Output of a DFT surrogate for materials that may not exist (not simulated directly)

| formula | method | remark | electron barrier [eV] |
|---|---|---|---|
| Er5Ga3/AlP(001) Schottky contact | ML-r²SCAN with HSE06 band edges | this method failed a lab check; 4f levels left out | 0.22 |